Estimates, from a fitted model

For each compound: ML-estimated shear wave velocity [km/s]; ML-estimated formation energy [eV/atom]
Cu2Ga0.08Ge0.92Se3: 2.0 -0.31
Na0.968Sr0.032Al0.968Zn0.032Si2O6: 5.0 -3.16
As4HgIn4S: 2.0 -0.29
Ti9Si3Sn2C4: 4.6 -0.81
Cd2MoH2O5: 2.4 -1.46
Sr3Fe2Si3O12: 4.1 -2.97
Nb4AsSe8: 2.5 -0.90
LuNi0.86Co0.14Sb: 2.6 -0.88
Ru0.96Fe0.04: 3.9 0.02
NaH3Cl4: 1.8 -1.06
ZrTiOs: 2.4 -0.47
IrS0.04O1.96: 2.9 -0.85